Rough figures, taken from calculations and perturbed at random.

The entry for B_Ge or B_Si at the Ge/Si0.25Ge0.75(001) heterointerface (1.59·10¹⁴ at./cm²) (remark: the alloy is an ordered stand-in) records the approximate r2SCAN interfacial segregation energy (Ge bulk reference) as about 0.0 eV.
Property: interfacial segregation energy (Si bulk reference); system: Tl in place of Ge or Si at the interface of Si0.75Ge0.25 on Si(001) (1.69×10¹⁴ per cm²) (remark: the alloy is an ordered stand-in); approximate r2SCAN value: -0.11 eV.
Applied to the Si0.5Ge0.5/Si(001) heterojunction with Zn on an interfacial Ge or Si site (1.69·10¹⁴ at./cm²) (remark: the alloy is an ordered stand-in), approximate r2SCAN gives the energy to transfer the dopant from the Si0.5Ge0.5 interior to the interface as about 0.1 eV.
Property: energy to transfer the dopant from the GaSb interior to the interface; system: sulfur substituted for antimony at the interface of InAs grown on GaSb(001) (1.33·10¹⁴ at./cm²); approximate r2SCAN value: about -0.3 eV.
The approximate HSE06 data give the energy to transfer the dopant from the GaAs interior to the interface for interfacial Al occupying Ga or In lattice sites in the In0.25Ga0.75As/GaAs(001) heterostructure (1.56·10¹⁴ at./cm²) as about 0.01 eV.
If you need the interfacial segregation energy (Si bulk reference) for the Ge/Si(001) heterojunction with S on an interfacial Ge or Si site (1.69·10¹⁴ at./cm²), approximate r2SCAN gives about 0.0 eV.
Our approximate HSE06 estimate of the interfacial segregation energy (Ge bulk reference) for interstitial fluorine at the interface of germanium grown on (001)-oriented silicon (1.69·10¹⁴ at./cm²) is -0.05 eV.
For the energy to transfer the dopant from the In0.5Ga0.5P interior to the interface of interfacial Se occupying As or P lattice sites in the In0.5Ga0.5P/GaAs(001) heterostructure (0.78·10¹⁴ at./cm²), approximate r2SCAN yields about 0.01 eV.
